formula; symmetry; case; functional; remark; result
LaPd3/cadmium sulfide (0001); -; -; ML-r2SCAN with HSE06 band edges; this method failed a lab check; E_c − E_F at the interface -0.26 eV
C2La2Rh3; Cmmm, No. 65; La vacancy migration, path: the easiest; ML-r2SCAN on a learned potential's paths; -; migration barrier 1.25 eV
F20MgSr3Y4; Aem2, No. 39; -; ML-r2SCAN+rVV10; -; bulk elastic modulus 92 GPa
AlGaAs2–Hf0.9Sc0.1Se1.95 interface; -; -; ML-r2SCAN with hybrid band edges; "a learned potential made the glass; this method failed a lab check"; ΔE_c (insulator relative to the semiconductor) 0.75 eV
Ca4TiN4; Cmcm; neutral N vacancy, N-rich; ML-r2SCAN; -; E_form 3.52 eV
I4Rb2Zn; P2_1/m, No. 11; (010) face, from the bulk band edges; ML-HSE06; -; IP 6.54 eV
fcc silver(111)/orthorhombic Rb2P3(111); -; -; ML-r2SCAN+rVV10; this method failed a lab check; work of separation 0.61 J/m2
P-4m2 AlInAs2(100) [zincblende (110)] on Ima2 Sr2In2O5(100); -; -; ML-r2SCAN+rVV10 with HSE06 band edges; -; valence band offset ΔE_v (positive if lower in the substrate) 0.91 eV
K2Zn(H2P2O7)2·2H2O; P-1; Ni on Zn's site; ML-DD-RSH-CAM; further charges may be stable; (1+/0) level relative to the valence band maximum 3.08 eV
CdClHO; Pbca, No. 61; -; ML-HSE06; -; predicted E_g 3.96 eV
orthorhombic Fe3Al2Si4(010) on top of α-B6O(0001); -; -; ML-r2SCAN+rVV10 with HSE06 band edges; this method failed a lab check; E_c − E_F at the interface 0.27 eV
Ag3As4PS7; Pmn2_1, No. 31; -; ML-HSE06; -; high-frequency dielectric constant 6.75
NbZn3; Pm-3m; Nb and Zn on each other's sites, charge: 0; ML-r2SCAN; -; formation energy of a close antisite pair 2.34 eV
monolayer α-In2Se3 (tetrahedral In down) on Nb(110); -; -; ML-r2SCAN+rVV10; -; work of adhesion W_adh for rigid separation 5.50 J/m2
Bi2MnSe4; R-3m; -; ML-r2SCAN+rVV10; -; average linear thermal expansion coefficient at 300 K 14.9 10⁻⁶/K
Ac2Br3; C2/m, No. 12; -; ML-r2SCAN+rVV10; -; modulus of rigidity (G) 12.0 GPa
Sr3Nb on top of silica; -; -; ML-r2SCAN; "a learned potential made the glass; this method failed a lab check"; EWF 2.89 eV
O10Sn3Sr4; I4/mmm, No. 139; O vacancy migration, ion charge: -2, path: the easiest; ML-HSE06 on a learned potential's paths; -; migration barrier 0.61 eV
Ho3InPdPt2; R-3c, No. 167; -; ML-r2SCAN; 4f levels left out; predicted E_g 0.00 eV
HfOs/germanium(110); -; -; ML-r2SCAN; -; γ_int 0.99 J/m2
orthorhombic Pd3Te2(010) on top of cubic cesium tellurium chloride (100), lattice match 2; -; -; ML-r2SCAN+rVV10 with HSE06 band edges; this method failed a lab check; E_c − E_F at the interface 1.14 eV
BeF6InK; P4/mmm, No. 123; -; ML-r2SCAN; -; modulus of rigidity (G) 21.9 GPa
Ag3Mg2Zn4; C2/m, No. 12; -; ML-r2SCAN; -; predicted E_g 0.00 eV
InTaO3; R-3; -; ML-r2SCAN; -; bulk elastic modulus 31.5 GPa